# Predictions of a model fitted to DFT for possibly hypothetical materials (not first-principles results)

| crystal | functional | remark | result |
|---|---|---|---|
| Pm-3m Ca3BiN(110) on P42/mnm Bi2MgO6(100) | ML-r²SCAN+rVV10 with HSE06 band edges | - | Ev(Ca3BiN) - Ev(Bi2MgO6) 2.12 eV |
| silicon/amorphous Ge0.8Be0.2O1.8 interface | ML-r²SCAN with hybrid band edges | a learned potential made the glass; this method failed a lab check | ΔEc (Ge0.8Be0.2O1.8 relative to Si) 0.75 eV |
| Si1−xGex (x = 0.25)/Si1−xGex (x = 0.75) heterojunction, pseudomorphic on GaAs0.875P0.125(001) | ML-HSE06+SOC | this method failed a lab check | Ev(Si0.75Ge0.25) - Ev(Si0.25Ge0.75) -0.29 eV |
| antimony(0001)/wurtzite-structured aluminum nitride (10−10) | ML-r²SCAN+rVV10 | this method failed a lab check | ideal work of separation (W_sep) 0.64 J m-2 |